These calculated values have been blurred a little, so none is exact

According to approximate HSE06, the C vacancy in the first coordination shell of the Cl_C substitutional defect in 4H-SiC (space group P63mc) (remark: Cl_C–v_C(+5) may not be converged) has a pair binding energy (Cl_C(+3) + v_C(+2) → Cl_C–v_C(+5)) of -1.91 eV. According to approximate HSE06, C replacing an O atom next to a H interstitial in monoclinic HfO2 (remark: C_O–H_i(+7) may not be converged; C_O–H_i(+5) may not be converged) has a transition level above valence band (+7/+5) of 1.28 eV. According to approximate HSE06, a nearest-neighbor pair of Zr at an In site and W in place of one In atom in bixbyite In2O3 has a pair binding energy at total charge +4 of -0.76 eV. According to approximate r2SCAN, the +1 state of the B interstitial in Ge (space group Fd-3m) (diamond-cubic) has a migration barrier (in all three dimensions) of 0.82 eV.